Estimates for ideal, clean interfaces

- Ag2BaGeS4(100) on a CeO2(111) substrate: ML-predicted r²SCAN+rVV10 work of separation 0.49 J/m²
- KErTe2(0001) on a cubic ZnS(111)A substrate: ML-predicted r²SCAN+rVV10 work of separation 0.31 J/m²
- RuAl(110) on an YPt3(111) substrate: ML-predicted r²SCAN+rVV10 work of separation 3.64 J/m²
- Pb(111)/HfSi(111) (FeB structure) interface: ML-predicted r²SCAN+rVV10 (remark: this method has passed no lab check, and failed one on pairs that react) work of separation 1.42 J/m²
- PtIn2(111) on a Ti3Al(10-10) substrate: ML-predicted r²SCAN+rVV10 work of separation 2.6 J/m²
- Na(100) on a MgO(100) substrate: ML-predicted r²SCAN+rVV10 (remark: this method failed a lab check: work of separation) work of separation 0.23 J/m²
- NbFeSb(110) on a SrSnO3(001) substrate: ML-predicted r²SCAN+rVV10 work of separation 2.27 J/m²
- P63/mcm Sc5Ge3(10-10) on P63/mcm Sc5Si3(10-10): ML-predicted r²SCAN+rVV10 work of separation 3.67 J/m²
- MoN(10-10) on a FePt(100) substrate: ML-predicted r²SCAN+rVV10 work of separation 3.96 J/m²
- Pt3Si(110) on a Bi2Se3(0001) substrate: ML-predicted r²SCAN+rVV10 (remark: this method failed a lab check: work of separation) work of separation 0.88 J/m²
- Re(0001)/PtCoO2(01−12) (delafossite structure) interface: ML-predicted r²SCAN+rVV10 (remark: this method has passed no lab check, and failed one on pairs that react) work of separation 3.13 J/m²
- NiSb2(010) on a LiTa3O8(110) substrate: ML-predicted r²SCAN+rVV10 (remark: this method failed a lab check: work of separation) work of separation 0.4 J/m²
- Cu(001)/TiSi2(001) (C54 structure) interface: ML-predicted r²SCAN+rVV10 (remark: this method has passed no lab check, and failed one on pairs that react) work of separation 3.15 J/m²
- Pd7Se4(010) on a NbGa3(001) substrate: ML-predicted r²SCAN+rVV10 work of separation 2.5 J/m²
- SrS2(100) on a tetragonal BaTiO3(100) substrate: ML-predicted r²SCAN+rVV10 work of separation 1.14 J/m²
- Re(10-10) on a cubic GaN(100) substrate: ML-predicted r²SCAN+rVV10 (remark: this method failed a lab check: work of separation) work of separation 4.96 J/m²
- C2 Ni5Ge3(110) on P-6m2 LiPd(0001): ML-predicted r²SCAN+rVV10 work of separation 2.62 J/m²
- SrHg(100) on a Ca(111) substrate: ML-predicted r²SCAN+rVV10 work of separation 1.46 J/m²
- Pd3Te2(021) on a FePt(001) substrate: ML-predicted r²SCAN+rVV10 work of separation 3.31 J/m²
- PtSb(10-11) on a SrTe(100) substrate: ML-predicted r²SCAN+rVV10 (remark: this method failed a lab check: work of separation) work of separation 1.01 J/m²
- CoSn2(101) on an YPt3(100) substrate: ML-predicted r²SCAN+rVV10 work of separation 3.04 J/m²
- Zr(10-11) on a TmIn3(111) substrate: ML-predicted r²SCAN+rVV10 work of separation 2.8 J/m²
- VB2(10-11) on a ZrAl3(001) substrate: ML-predicted r²SCAN+rVV10 work of separation 3.25 J/m²
- TaN(10-10) (P-62m) on a CaP(10-10) substrate: ML-predicted r²SCAN+rVV10 (remark: this method failed a lab check: work of separation) work of separation 2.88 J/m²
- SiC2N4(111) on a TeO3(0001) substrate: ML-predicted r²SCAN+rVV10 work of separation 1.59 J/m²
- TiH2(101) on a MgB2(10-11) substrate: ML-predicted r²SCAN+rVV10 work of separation 2.27 J/m²
- Fm-3m LaMg3(100) on Im-3m V(100): ML-predicted r²SCAN+rVV10 work of separation 2.27 J/m²
- R32 Ni3Se2(10-11) on I4/m Nb4N5(100): ML-predicted r²SCAN+rVV10 work of separation 1.51 J/m²
- P6/mmm TiB2(10-12) on Im-3m Ir3Ge7(110): ML-predicted r²SCAN+rVV10 work of separation 3.44 J/m²
- fcc Co(111) on a Mg(0001) substrate: ML-predicted r²SCAN+rVV10 work of separation 2.68 J/m²
- Pbcn FeAl3Si2(001) on I4/mmm TiAl3(001): ML-predicted r²SCAN+rVV10 work of separation 3.55 J/m²
- CaIn2P2(10-10) on a ZnSe(110) substrate: ML-predicted r²SCAN+rVV10 work of separation 0.67 J/m²